Estimated by a model fitted to DFT

At the ML-predicted HSE level, K_Al–Si_Al in alpha-alumina (R3̄c, No. 167) (remark: shallow levels aren't counted) shows a (3-/-) CTL below the CBM of 0.49 eV.